{"compound": "orthorhombic HfCr2O (021)", "space_group": "Cmmm, orthorhombic", "method": "ML-DFT-r2SCAN", "mean tensile surface stress (τ11 + τ22)/2 [N/m]": 0.51}
{"compound": "V2P4S13", "space_group": "P-1", "system": "(010) surface", "method": "ML-DFT-r2SCAN", "mean tensile surface stress (τ11 + τ22)/2 [N/m]": 0.10}